Surrogate-model predictions

{"compound": "F-43m BN(110) on I4/mmm Sr2ZnN2(110)", "method": "estimated r2SCAN+rVV10", "work of separation [J/m²]": 0.66}